Estimated by a model fitted to DFT

| formula | functional | remark | work of separation [J/m²] |
|---|---|---|---|
| fcc copper (110) on rhombohedral RbLuO₂ (101̄4) | ML-estimated r2SCAN+rVV10 | this method failed a lab check: work of separation | 0.82 |
| α-Ta (100) on cubic TiW (110) [bcc (110)] | ML-estimated r2SCAN+rVV10 | - | 4.24 |
| orthorhombic barium zinc fluoride (010) on tetragonal barium titanate (100) | ML-estimated r2SCAN+rVV10 | - | 1.12 |
| tetragonal tantalum arsenide (103) on cubic ZrRu (100) | ML-estimated r2SCAN+rVV10 | - | 3.54 |
| CaCu5-type ThIr₅ (101̄0) on hexagonal Pt₂Si₃ (0001) | ML-estimated r2SCAN+rVV10 | - | 4.07 |
| P63/mmc K3P(10-10) on Pnnm RuP2(010) | ML-estimated r2SCAN+rVV10 | - | 0.75 |
| pentatungsten trisilicide (101) (W5Si3 type) with an aluminum (001) overlayer | ML-estimated r2SCAN+rVV10 | this method has passed no lab check, and failed one on pairs that react | 3.24 |
| anti-ThCr2Si2-type Gd₂BiO₂ (103) on CsCl-type TiRe (110) | ML-estimated r2SCAN+rVV10 | - | 2.77 |
| orthorhombic Ti₆Ge₅ (011) on hexagonal lead iodide (0001) [4H polytype] | ML-estimated r2SCAN+rVV10 | this method failed a lab check: work of separation | 1.01 |
| cubic cobalt aluminide (110) on rhombohedral strontium nitride bromide (101̄4) | ML-estimated r2SCAN+rVV10 | this method failed a lab check: work of separation | 1.15 |
| hexagonal Hf₃Al₃C₅ (0001) on hexagonal dysprosium (0001) | ML-estimated r2SCAN+rVV10 | - | 3.05 |
| cubic iron (110) on cubic indium arsenide (110) | ML-estimated r2SCAN+rVV10 | this method failed a lab check: work of separation | 2.12 |
| Pnma Fe3C(110) on I4/mmm Pr2O2Te(101) | ML-estimated r2SCAN+rVV10 | this method failed a lab check: work of separation | 1.43 |
| cubic iron rhodium (111) on monoclinic tantalum triselenide (101̄) | ML-estimated r2SCAN+rVV10 | - | 1.77 |
| tetragonal TiAlN₂ (001) [rock salt (100)] on orthorhombic YGe (111) | ML-estimated r2SCAN+rVV10 | - | 1.78 |
| B2 NdCd (110) on α-B₆O (011̄2) | ML-estimated r2SCAN+rVV10 | this method failed a lab check: work of separation | 2.9 |